1. SiGeS in P4/nmm: ML-r2SCAN+rVV10 shear modulus of elasticity 32.3 GPa
2. ordered ZrMn₃Se₂.₅S₂.₅ in P6₃mc: ML-r2SCAN+rVV10 effective hole mass 1.26 m_e
3. a-B–N–O (70 at.% B, 3 at.% N and 27 at.% O, mass density 2.334 g cm⁻³): ML-r2SCAN+rVV10 (remark: a learned potential made the glass) energy of formation -0.73 eV/atom
4. Nb2AuC in R-3m: ML-r²SCAN predicted VBM–CBM gap 0.00 eV
5. MgTi9V2CoRu in P4mm: ML-r²SCAN free-carrier plasma frequency 2.36 eV
6. a-B-Si-O-N (cation ratio B:Si = 52:48, N/(N+O) = 0.59): ML-r2SCAN+rVV10 (remark: a learned potential made the glass) elastic modulus 123 GPa
7. strontium monosilicide on top of diamond(111): ML-r2SCAN with HSE06 band edges (remark: this method failed a lab check) Ec − EF at the interface 3.82 eV
8. a-Sb–Te–S (17 at.% Sb, 14 at.% Te and 69 at.% S): ML-r2SCAN+D3 (remark: a learned potential made the glass) ΔEf -0.01 eV/atom
9. Mg2AlH4 in P-3m1, (11-21) surface: ML-r²SCAN workfunction 3.25 eV
10. single-layer WSi₂N₄ on a gallium(010) electrode: ML-r2SCAN+rVV10 unrelaxed interfacial cleavage energy 0.26 J/m²
11. InLa₃S₆ in P2₁/m: ML-r2SCAN+rVV10 (remark: without LO-TO splitting) highest phonon wavenumber at q = 0 (without LO–TO splitting) 339 1/cm
12. In₂O₄Sn in C2/c, (111) surface: ML-r²SCAN VBM depth below vacuum 5.10 eV
13. bilayer MgIn2Se4: ML-r2SCAN+rVV10 (remark: this method failed a lab check) energy per unit area required to separate the layers 0.256 J/m²
14. bilayer Sr₂FeO₃Br: ML-r2SCAN+rVV10 (remark: this method failed a lab check) energy per unit area required to separate the layers 0.324 J/m²
15. Ba₂Ge₂MgSe₂ in P2₁/m, (111̄) surface: ML-r²SCAN VBM depth below vacuum 3.47 eV
16. Ca₃Cu₇Mg₂ in R3̄m: ML-GGA-PBEsol formation energy -0.08 eV/atom
17. Ca₄GaPd₃ in Pmm2, (001) surface: ML-RPBE DFT-RPBE OOH adsorption energy 1.65 eV
18. zinc in P6₃/mmc, isolated Cu solute atom: ML-r²SCAN ΔH_sol (elemental solute reference) 0.15 eV
19. RuV₇ in Fmmm, (103) surface: an ML model of the study of adsorption in HSE06+D4 (starting from r2SCAN's structures) HSE06-D4 Ead of S -3.83 eV
20. amorphous In52Hf27Ga21 oxide: ML-r2SCAN+rVV10 (remark: a learned potential made the glass) energy of formation -2.40 eV/atom
21. C₉H₁₄O₆ in P2₁: ML-r²SCAN shear modulus of elasticity 6.6 GPa
22. a-Si–Sb–Te–Se (18 at.% Si, 30 at.% Sb, 30 at.% Te and 22 at.% Se): ML-r2SCAN+rVV10 (remark: a learned potential made the glass) energy of formation -0.09 eV/atom
23. tungsten monoboride on top of silicon(111), with interfacial Ag: ML-r2SCAN with HSE06 band edges (remark: this method failed a lab check) Ec − EF at the interface 0.60 eV
24. orthorhombic Cu₃Sn(001) on a cubic barium stannate (100) substrate: ML-r2SCAN+rVV10 (remark: this method failed a lab check) work per unit area to separate the interface into two free surfaces 1.31 J/m²